- Ca₃TeS₂ (P1, No. 1): ML-r2SCAN meta-GGA bulk modulus 46.6 GPa
- Cu₂SiS₃ (P3₁, No. 144), 300 K: ML-r2SCAN+rVV10 isotopically pure lattice thermal conductivity 3.9 W/(m K)
- Ba₂ZnF₆ (I4/mmm, No. 139), S at the F position (SF): ML-HSE06 hybrid DFT (remark: further charges may be stable) transition level above valence band (0/-1) 2.66 eV
- Pa₂AuZn₃ (Cmmm, No. 65): ML-r2SCAN meta-GGA plasma frequency 2.98 eV
- La₃ScTe₉Pt₃O₂₄ (P3m1, No. 156): ML-r2SCAN+rVV10 bulk modulus 59 GPa
- Ti2SnC (P63/mmc), (20-21) surface: ML-r2SCAN meta-GGA surface energy 1.76 J/m²
- YInO₃/KTa₀.₇₅Nb₀.₂₅O₃ heterojunction (substrate: LaLuO₃(001)): an ML model of a dielectric-dependent hybrid + spin-orbit coupling (remark: this method failed a lab check) electron barrier from the first layer into the second -1.19 eV
- In2HfO5 (P-1): ML-r2SCAN meta-GGA electronic permittivity 4.36
- Cu₅TeWF (P3̄m1, No. 164): ML-r2SCAN+rVV10 shear modulus 27.0 GPa
- Co₃PtSi₈ (Pm3̄m, No. 221): ML-r2SCAN, quasi-harmonic to first order mean linear thermal expansion at 300 K by r2SCAN 8.3 10⁻⁶/K
- B₀.₇₂Si₀.₂₈O₁.₆₄ glass: ML-r2SCAN+rVV10 (remark: a learned potential made the glass) Young's modulus 32.0 GPa
- Li₂CuPO₄ (P1̄, No. 2), 300 K: ML-r2SCAN+rVV10 isotopically pure lattice thermal conductivity 4.5 W/(m K)